La2SiO4I2 [P-1]
functional: ML-r2SCAN+rVV10
mh: 1.59 m0

RbMn2B2O8 [C2/c]
functional: ML-r2SCAN+U
mh: 7.7 m0

Sr [P63/mmc], dilute Al solute
functional: ML-r2SCAN
solution energy relative to the elemental solute: 0.10 eV

PtTe2/GaAs(100) contact
functional: ML-r2SCAN
interface energy per unit area: 0.65 J/m^2

Ca4InSb [P4/mmm], (112) surface
functional: ML-r2SCAN
specific surface energy: 0.61 J/m^2

Mg3TiRu7Rh9 [Fd-3m]
functional: ML-r2SCAN
enthalpy of formation: -0.19 eV per atom

cubic spinel CuIn5S8
functional: ML-r2SCAN
remark: without LO-TO splitting
highest phonon wavenumber at q = 0 (without LO–TO splitting): 352 cm^-1

Cs2AgTaS4 [Fddd], (001) surface
functional: ML-r2SCAN
specific surface energy: 0.10 J/m^2

SrLaSb2Se6 [P21/c]
functional: ML-r2SCAN+rVV10
bulk modulus B: 42.9 GPa

Ta2Ni/GaN(10-10) contact
functional: ML-r2SCAN with HSE06 band edges
remark: this method failed a lab check
Schottky barrier height for electrons: 0.69 eV

film of hexagonal GaN(10-10) on orthorhombic FeAl3Si2(110)
functional: ML-r2SCAN+rVV10
remark: this method failed a lab check
separation work: 2.40 J/m^2

Sr2Al4Ge5O18 [Cccm]
functional: ML-HSE06
high-frequency dielectric constant ε∞: 2.56